# Machine-learning estimates (not calculations)

## Ge0.25Si0.49S0.26 glass
ML-r2SCAN+rVV10 results
remark: a learned potential made the glass
formation energy per atom: -0.08 eV atom⁻¹

## Sn0.58Hf0.24Al0.09In0.09O1.91 glass
ML-r2SCAN+rVV10 results
remark: a learned potential made the glass
formation energy per atom: -2.34 eV atom⁻¹

## W0.5Al0.41Ge0.09O2.295 glass
ML-r2SCAN+rVV10 results
remark: a learned potential made the glass
formation energy per atom: -2.48 eV atom⁻¹

## Hf0.58Ta0.42O2.21 glass
ML-r2SCAN+rVV10 results
remark: a learned potential made the glass
formation energy per atom: -3.42 eV atom⁻¹

## non-crystalline Co0.81Fe0.11B0.08
ML-r²SCAN results
remark: a learned potential made the glass
formation energy per atom: 0.08 eV atom⁻¹

## Si0.17Sb0.47Te0.36 glass
ML-r2SCAN+rVV10 results
remark: a learned potential made the glass
formation energy per atom: 0.08 eV atom⁻¹

## amorphous La75Co8B17
ML-r²SCAN results
remark: a learned potential made the glass
formation energy per atom: -0.02 eV atom⁻¹

## As0.25Te0.12Se0.47S0.16 glass
ML-r2SCAN+rVV10 results
remark: a learned potential made the glass
formation energy per atom: 0.02 eV atom⁻¹

## HfLaOxNy glass (Hf:La = 72:28, O:N = 50:50)
ML-r2SCAN+rVV10 results
remark: a learned potential made the glass
formation energy per atom: -2.70 eV atom⁻¹

## Ge0.34Si0.32Al0.22Bi0.12O1.83 glass
ML-r2SCAN+rVV10 results
remark: a learned potential made the glass
formation energy per atom: -2.39 eV atom⁻¹

## Ge–As–Te glass (25 at.% Ge, 50 at.% As and 25 at.% Te)
ML-r2SCAN+rVV10 results
remark: a learned potential made the glass
formation energy per atom: 0.09 eV atom⁻¹

## Fe0.42Co0.09B0.49 glass
ML-r²SCAN results
remark: a learned potential made the glass
formation energy per atom: -0.02 eV atom⁻¹

## non-crystalline Zr0.45Ni0.3B0.18P0.07
ML-r²SCAN results
remark: a learned potential made the glass
formation energy per atom: -0.48 eV atom⁻¹

## ZrLaOxNy glass (Zr:La = 54:46, O:N = 85:15)
ML-r2SCAN+rVV10 results
remark: a learned potential made the glass
formation energy per atom: -3.38 eV atom⁻¹

## Ba0.4La0.36Si0.24O1.42 glass
ML-r2SCAN+rVV10 results
remark: a learned potential made the glass
formation energy per atom: -3.37 eV atom⁻¹

## SiPOxNy glass (Si:P = 95:5, O:N = 84:16)
ML-r2SCAN+rVV10 results
remark: a learned potential made the glass
formation energy per atom: -2.56 eV atom⁻¹

## amorphous Sb14Ag75Te11
ML-r2SCAN+rVV10 results
remark: a learned potential made the glass
formation energy per atom: 0.06 eV atom⁻¹

## Sc0.5Zr0.33Zn0.17O1.58 glass
ML-r2SCAN+rVV10 results
remark: a learned potential made the glass
formation energy per atom: -3.45 eV atom⁻¹

## Sn0.47Ga0.42Ca0.11O1.68 glass
ML-r2SCAN+rVV10 results
remark: a learned potential made the glass
formation energy per atom: -1.97 eV atom⁻¹

## Hf0.4B0.56N0.04 glass
ML-r²SCAN results
remark: a learned potential made the glass
formation energy per atom: -0.61 eV atom⁻¹

## In0.75Ga0.11Zn0.09Sn0.05O1.48 glass
ML-r2SCAN+rVV10 results
remark: a learned potential made the glass
formation energy per atom: -1.78 eV atom⁻¹

## Si0.04Te0.58S0.38 glass
ML-r2SCAN+rVV10 results
remark: a learned potential made the glass
formation energy per atom: 0.04 eV atom⁻¹

## Si0.43Ti0.32La0.13Al0.12O1.875 glass
ML-r2SCAN+rVV10 results
remark: a learned potential made the glass
formation energy per atom: -3.21 eV atom⁻¹

## non-crystalline Mo0.39Cu0.31Al0.3
ML-r²SCAN results
remark: a learned potential made the glass
formation energy per atom: 0.05 eV atom⁻¹

## In0.61Mg0.16Sn0.15Ga0.08O1.495 glass
ML-r2SCAN+rVV10 results
remark: a learned potential made the glass
formation energy per atom: -1.93 eV atom⁻¹

## non-crystalline Co0.51Fe0.21B0.28
ML-r²SCAN results
remark: a learned potential made the glass
formation energy per atom: -0.02 eV atom⁻¹

## CaZrLaOxNy glass (Ca:Zr:La = 50:34:16, O:N = 71:29)
ML-r2SCAN+rVV10 results
remark: a learned potential made the glass
formation energy per atom: -2.80 eV atom⁻¹

## Ge0.21Se0.48S0.31 glass
ML-r2SCAN+rVV10 results
remark: a learned potential made the glass
formation energy per atom: -0.12 eV atom⁻¹

## amorphous Si45Mo37Y18 oxynitride with 18% N
ML-r2SCAN+rVV10 results
remark: a learned potential made the glass
formation energy per atom: -2.60 eV atom⁻¹

## amorphous Si52Pt33Zr15 oxide
ML-r2SCAN+rVV10 results
remark: a learned potential made the glass
formation energy per atom: -2.60 eV atom⁻¹

## amorphous Co59La33Ta8 oxide
ML-r2SCAN+rVV10 results
remark: a learned potential made the glass
formation energy per atom: -2.63 eV atom⁻¹

## SiBZrOxNy glass (Si:B:Zr = 82:11:7, O:N = 72:28)
ML-r2SCAN+rVV10 results
remark: a learned potential made the glass
formation energy per atom: -2.35 eV atom⁻¹